# Properties predicted by machine learning (not calculations)

Calculations on Cd3Ge3Te2S4 (Cm) with ML-r2SCAN+rVV10 (remark: without LO-TO splitting) yield a highest zone-center phonon of 313 cm⁻¹. Calculations on ThTaN<sub>2</sub>(10-14) surface (R-3m) with an ML model of the study of adsorption in HSE06+D4 (starting from r2SCAN's structures) yield an adsorption energy of S by HSE06+D4 of -2.61 eV.